NiMg₃Ge₄O₁₂ [C2] was studied in ML-HSE06, where its electronic contribution to the dielectric constant equals 3.3.
Within an ML model of a learned potential, amorphous Si₀.₅₄La₀.₃₇Ti₀.₀₉OxNy (N/(N+O) = 0.33) is found to have a density (d) of 4.4 g/cm^3.